These calculated values have been blurred a little, so none is exact

Si, Ag_Si-H_i pair / approximate HSE06 / binding energy of the complex for Ag_Si′ + H_i^{•} → (Ag_Si–H_i)^{×} (positive means attraction) 1.21 eV
HfO2 (Pca21), Sc_Hf-Y_Hf pair / approximate HSE06 / binding energy of the complex for Sc_Hf′ + Y_Hf′ → (Sc_Hf–Y_Hf)′′ (positive means attraction) 0.59 eV
4H-SiC (P63mc), Cl on C's site next to Sc on Si's site / approximate HSE06 / binding energy of the complex for Cl_C′ + Sc_Si′ → (Cl_C–Sc_Si)′′ (positive means attraction) 0.52 eV
α-Al2O3 (R-3c), Mg_Al-Mg_Al pair / approximate HSE06 / binding energy of the complex for Mg_Al^{×} + Mg_Al^{×} → (Mg_Al–Mg_Al)^{×} (positive means attraction) 0.53 eV
2H-MoS2 (P63/mmc), Se_S-Ta_Mo pair / approximate HSE06 / binding energy of the complex for neutral defects (positive means attraction) 0.15 eV
h-BN, Al_B-Al_B pair / approximate HSE06 (remark: Al_B–Al_B(-1) has rearranged away from the named sites; some electrons of Al_B(-2) may be the host's own) / binding energy of the complex for Fermi level at the conduction band minimum (positive means attraction) -0.22 eV
β-Si3N4 (P63/m), Ge_Si-V_Si pair / approximate HSE06 (remark: Ge_Si–v_Si(-4) may not be converged; Ge_Si–v_Si can rearrange into a lower defect; v_Si(-4) may not be converged; v_Si can rearrange into a lower defect) / binding energy of the complex for Ge_Si^{×} + V_Si′′′′ → (Ge_Si–V_Si)′′′′ (positive means attraction) -0.11 eV
ordered Hf0.5Zr0.5O2 (Pc), Al_Zr-La_Hf pair, long-range-ordered alloy / approximate HSE06 (remark: the host may rearrange around Al_Zr–La_Hf(+2); the host may rearrange around Al_Zr(+1); the host may rearrange around La_Hf(+1)) / binding energy of the complex for Al_Zr^{•} + La_Hf^{•} → (Al_Zr–La_Hf)^{••} (positive means attraction) 1.61 eV
baddeleyite (ZrO2), La_Zr-Si_Zr pair / approximate HSE06 (remark: some electrons of Si_Zr(-2) may be the host's own) / binding energy of the complex for Fermi level at the conduction band minimum (positive means attraction) -0.28 eV
hafnon (HfSiO4), V_Si-H_i pair / approximate HSE06 (remark: the host may rearrange around v_Si–H_i(+1); v_Si(+2) can rearrange into a lower defect; the host may rearrange around v_Si(+2); v_Si can rearrange into a lower defect) / binding energy of the complex for Fermi level at the valence band maximum (positive means attraction) 2.09 eV
quartz (SiO2) (P3221), Sn_Si-H_i pair / approximate HSE06 / binding energy of the complex for Fermi level at the valence band maximum (positive means attraction) 0.46 eV
AlN, Zr_Al-V_N pair / approximate HSE06 / binding energy of the complex for Fermi level in the middle of the gap (positive means attraction) 0.14 eV
C (Fd-3m), vacancy of C next to a vacancy of C / approximate HSE06 / binding energy of the complex for V_C′ + V_C^{×} → (V_C–V_C)′ (positive means attraction) 3.75 eV
monoclinic Ga2O3, Ca_Ga-Sn_Ga pair / approximate HSE06 / binding energy of the complex for Fermi level at the conduction band minimum (positive means attraction) 0.19 eV